Neural-network predictions for possibly hypothetical materials.

H18O4SSe15 (space group P-1, No. 2) was studied in ML-r2SCAN+rVV10, where its hole effective mass equals 4 m₀.
Within ML-r2SCAN+rVV10, Cs2GdScTe4 (space group P-3m1, No. 164) is found to have a hole effective mass of 0.6 m₀.
Al3Cu3InNaSb6Se14 (space group I-4, No. 82) was studied in ML-r2SCAN+rVV10, where its hole effective mass equals 1.8 m₀.
BaMnGaF7 (space group C2/c) was studied in ML-r2SCAN+U, where its hole effective mass equals 28 m₀.
Within ML-r2SCAN+rVV10, CaLu2Se3Si3Te7 (space group R3m, No. 160) is found to have a hole effective mass of 0.9 m₀.
C6H4N4O3Co (space group P21/c, No. 14) was studied in ML-r2SCAN+rVV10, where its hole effective mass equals 13 m₀.
Within ML-r²SCAN, Ba6Fe3O18PtY2 (space group P3m1, No. 156) is found to have a hole effective mass of 7 m₀.
Br3Cd2Cl6MgRb3 (space group P1, No. 1) was studied in ML-r2SCAN+rVV10, where its hole effective mass equals 2.9 m₀.
Ba2Cu2GaO7Pr (space group Ima2, No. 46) was studied in ML-r²SCAN, where its hole effective mass equals 0.6 m₀.
C2CrF12Fe3O4 (space group P21, No. 4) was studied in ML-r2SCAN+rVV10, where its hole effective mass equals 28 m₀.
C23F14O (space group I41cd, No. 110) was studied in ML-r2SCAN+rVV10, where its hole effective mass equals 6 m₀.
Within ML-r2SCAN+rVV10, C16H16IF3O2 (space group P21, No. 4) is found to have a hole effective mass of 12 m₀.
Within ML-r²SCAN, HfZr2Ir4Sb4 (space group I-42m) is found to have a hole effective mass of 0.7 m₀.
F12InLi3Y2 (space group C2/c, No. 15) was studied in ML-r²SCAN, where its hole effective mass equals 17 m₀.
Within ML-r²SCAN, CsFO3Se (space group P21/c, No. 14) is found to have a hole effective mass of 27 m₀.
(Ge4H6O2N2)(Ge2H2O4)·2H2O (space group P-1, No. 2) was studied in ML-r2SCAN+rVV10, where its hole effective mass equals 2.3 m₀.
Within ML-r2SCAN+U, silver gallium oxide (AgGaO2) (space group P63/mmc, No. 194) is found to have a hole effective mass of 1.7 m₀.
Within ML-r²SCAN, ClI2Na7O2 (space group I4/mmm, No. 139) is found to have a hole effective mass of 7 m₀.
Cl18Li2Pb3Sr3Tl4 (space group P-1, No. 2) was studied in ML-r2SCAN+rVV10, where its hole effective mass equals 2.6 m₀.
CoLi2O2 (space group I41/acd, No. 142) was studied in ML-r2SCAN+U, where its hole effective mass equals 7 m₀.
RbLaGeSe4 (space group P21) was studied in ML-r2SCAN+rVV10, where its hole effective mass equals 0.9 m₀.
As4Ba3Ti (space group Pnma, No. 62) was studied in ML-r2SCAN+rVV10, where its hole effective mass equals 0.9 m₀.
C12H12B2N4 (space group P21/c) was studied in ML-r2SCAN+rVV10, where its hole effective mass equals 6 m₀.
Within ML-r2SCAN+rVV10, without spin-orbit coupling, averaged at 300 K, over all directions, Hf4SnSe9 (space group R-3m) is found to have a ⟨mh*⟩ of 0.6 m₀.
AgAlBaS3 (space group C2/m, No. 12) was studied in ML-r2SCAN+rVV10, where its hole effective mass equals 0.8 m₀.
Within ML-r²SCAN, IrMg3O6 (space group P21/c, No. 14) is found to have a hole effective mass of 3 m₀.
Within ML-r2SCAN+U, Ba4Mo3O10 (space group I4/mmm, No. 139) is found to have a hole effective mass of 2.0 m₀.
GdInS2 (space group R3m, No. 160) was studied in ML-r2SCAN+rVV10, where its hole effective mass equals 0.4 m₀.
Cs2UI2Cl4 (space group I4/mmm) was studied in ML-r2SCAN+U, where its hole effective mass equals 9 m₀.
strontium orthostannate (Sr2SnO4) (space group I4/mmm, No. 139) was studied in ML-r²SCAN, where its hole effective mass equals 2.0 m₀.
C6H6AgBF4N4 (space group Pc, No. 7) was studied in ML-r2SCAN+rVV10, where its hole effective mass equals 3 m₀.
Within ML-r2SCAN+rVV10, As2Cl4Hg4Zn (space group Ibca, No. 73) is found to have a hole effective mass of 1.2 m₀.